Estimated by a model fitted to DFT

Al1 N1, Y_Al-Re_Al by ML-predicted HSE06 -> pair binding energy ((Re_Al–Y_Al) (q = +1) formed from Re_Al (q = +1) + Y_Al (q = 0), isolated defects minus complex) 0.2 eV